Estimated by a model fitted to DFT

crystal  space group  case  functional  result
wurtzite BeO  P63mc  Ca on Be's site next to I on O's site  estimated HSE06  binding energy of the neutral pair 1.07 eV
tetragonal rutile SnO2  -  Hf on Sn's site next to Sc on Sn's site  ML-estimated HSE06  fixed-charge binding energy (q = +2) 0.32 eV